At the ML-r2SCAN+rVV10 level, Pnnm CaBr2(110) on Immm Nb3B4(001) (remark: this method failed a lab check) shows a work of separation W_sep of 0.93 J/m2.

At the ML-r2SCAN+rVV10 level, a β-BaCu4S3(010)/A15 Nb3Te(110) junction, coincidence cell 2 (remark: this method failed a lab check) shows a work of separation W_sep of 2.52 J/m2.

At the ML-r2SCAN+rVV10 level, a cubic ScAl3(100)/trigonal HfS2(0001) junction (remark: this method failed a lab check) shows a work of separation W_sep of 0.86 J/m2.

At the ML-r2SCAN+rVV10 level, a rhombohedral NaLuS2(10-14)/hexagonal YCuO2(10-10) junction, coincidence cell 2 (remark: this method failed a lab check) shows a work of separation W_sep of 0.77 J/m2.